Ba₂Y₂Mn₄O₁₁ in Cmmm by ML-r²SCAN+U -> elastic constant (C33) 265 GPa
CaAlRuIn₂ in Pm by ML-r2SCAN -> elastic constant (C33) 117 GPa
Sr2Zn3Al5 in P-4m2 by ML-r2SCAN -> elastic constant (C33) 105 GPa
Sc6CrI2Te3 in C2/m by ML-r²SCAN+rVV10 -> elastic constant (C33) 90 GPa
SrTiV₂ZnO₇ in P-1 by ML-r²SCAN+U -> elastic constant (C33) 235 GPa
Y₃FePdCuAl₃ in P-6 by ML-r2SCAN -> elastic constant (C33) 116 GPa
Mg₂InGa₉MoPt₂ in P1 by ML-r2SCAN -> elastic constant (C33) 150 GPa
In₂Ga₇ in P-31m by ML-r2SCAN -> elastic constant (C33) 81 GPa
La₆Be₆Si₂GeO₂₁ in C2 by ML-r²SCAN+U -> elastic constant (C33) 258 GPa
La2Ga4Al5 in Fmmm by ML-r2SCAN -> elastic constant (C33) 126 GPa
YMg₄Nb₃ in P4/mmm by ML-r2SCAN -> elastic constant (C33) 93 GPa
Mg₃Sc₄Se₈ in C2/m by ML-r2SCAN -> elastic constant (C33) 127 GPa
GeFeSb in P63mc by ML-r2SCAN -> elastic constant (C33) 138 GPa
Se2AlCd9 in P4/mmm by ML-r2SCAN -> elastic constant (C33) 73 GPa
CuZnS2 in I-42d by ML-r2SCAN -> elastic constant (C33) 99 GPa
AlB2-type YbSi₂ by ML-r2SCAN -> elastic constant (C33) 135 GPa
BaTaF₇ in P2₁/m by ML-r2SCAN -> elastic constant (C33) 85 GPa
LaMg₂Be₄ in I4/mmm by ML-r2SCAN -> elastic constant (C33) 115 GPa
V₁₀Cr₃PdRh₅W₂ in P-3m1 by ML-r2SCAN -> elastic constant (C33) 334 GPa
Mg₂In₇Ni₄Au₄Se₂ in Amm2 by ML-r2SCAN -> elastic constant (C33) 120 GPa
Ni₃Pt₇ in C2/m by ML-r2SCAN -> elastic constant (C33) 352 GPa
Fe₃Mo(VO₄)₆ in Cmmm by ML-r²SCAN+U -> elastic constant (C33) 110 GPa
SrPd₂Ag₄ in I4/mmm by ML-r2SCAN -> elastic constant (C33) 157 GPa
V₂Co₃Ni₂Ge₃ in P-4m2 by ML-r2SCAN -> elastic constant (C33) 264 GPa
W8Ir in Fmmm by ML-r2SCAN -> elastic constant (C33) 540 GPa
Au2Ga in I4/mmm by ML-r2SCAN -> elastic constant (C33) 177 GPa
La₂ZnRu₃Fe₄ in P-4m2 by ML-r2SCAN -> elastic constant (C33) 152 GPa
C₁₆H₂₀Gd₂O₂₀Cr₂ in P-1 by ML-r²SCAN+rVV10 -> elastic constant (C33) 49 GPa
YIr₆B₅ in C2/m by ML-r2SCAN -> elastic constant (C33) 421 GPa
Y₂RhCuC in P4/mmm by ML-r2SCAN -> elastic constant (C33) 350 GPa
TlCo₂P₃O₁₀ in P2₁/m by ML-r²SCAN+U -> elastic constant (C33) 133 GPa
Sr₂Pt₂Sn in C2/c by ML-r2SCAN -> elastic constant (C33) 112 GPa